# Predictions of a model fitted to DFT for real and hypothetical materials

At the ML-r2SCAN+rVV10 level, the SrMoO4(001)/CuZn(110) interface (remark: this method failed a lab check) shows a work of interfacial separation per unit area of 0.50 J/m2.
According to ML-r2SCAN, one rhodium and one rubidium atom with their lattice sites swapped in Rb3Rh3Sn4O14 in #1 (charge: 0) has a close anti-site pair energy of 4.15 eV.
At the ML-r2SCAN level, a (301)-oriented SrZnAl2S5 surface in #21 shows an ionization potential of 6.02 eV.
According to ML-r2SCAN, a neutral Rh vacancy in LaRh3Ge2 in P6/mmm (Rh-rich) has a formation energy E_f of 1.82 eV.
According to ML-r2SCAN and r2SCAN+rVV10, Sc2Al7In5O21 in #148 has an electronic contribution to the dielectric constant of 3.73.
At the ML-r2SCAN+U level, Li2SnTiO4 in #9 shows a hole effective mass of 1.38 mₑ.
At the ML-HSE06+SOC level, the Ga0.1875Al0.8125As/In0.125Ga0.875As0.5625Sb0.4375 heterojunction (substrate: In0.625Al0.375As(001)) (remark: this method failed a lab check) shows a CBO (In0.125Ga0.875As0.5625Sb0.4375 relative to Al0.8125Ga0.1875As) of -0.31 eV.
According to ML-r2SCAN, a (20-3)-oriented Pd2Ag4Au3 surface in #12 has an E_surf of 1.08 J/m2.
At the ML-r2SCAN+rVV10 level, a (001)-oriented Y2Bi4O8Se surface in #123 shows an ionization potential of 5.47 eV.
According to an ML model of the study of adsorption in HSE06+D4 (starting from r2SCAN's structures), a (10-1)-oriented La2RhGa surface in #11 has a ΔE_ads of F (HSE06-D4) of -2.72 eV.
At the ML model of a dielectric-dependent hybrid+SOC level, the KTaO3/KNb0.75Ta0.25O3 heterojunction (substrate: SrZrO3(001)) (remark: this method failed a lab check) shows a VBO (KTaO3 relative to KTa0.25Nb0.75O3) of -0.13 eV.
At the ML-r2SCAN with HSE06 band edges level, the GaSb(110)–NiAs interface (remark: this method failed a lab check) shows a barrier height Φ_Bn of 0.35 eV.
According to ML-r2SCAN, the (20-21) surface of Li3Co2Ga3 in P-62m has a vacuum work function of 3.39 eV.
At the ML-r2SCAN level, La4PdAg3 in #25 shows a compression modulus of 55 GPa.
According to ML-r2SCAN, Ta3PtGa2C in #227 has an intrinsic resistivity at 300 K of 95 micro-ohm cm.
According to ML-r2SCAN, YV2BiO8 in #65 has a static dielectric constant ε_0 of 37.9.